Approximate values from a learned model for real and hypothetical materials

Nd3GaO6 in R-3 by ML-DFT-r2SCAN → shear modulus 50 GPa
CdH3Na in P63/mmc, hexagonal by ML-r2SCAN+rVV10 → shear modulus 15.0 GPa